Estimates for ideal, clean interfaces

Task: estimate the ML-estimated r2SCAN+rVV10 result for P21/m Pt6Si5(001) on Im-3m Mo(110).
Answer: work of separation 4.44 J/m²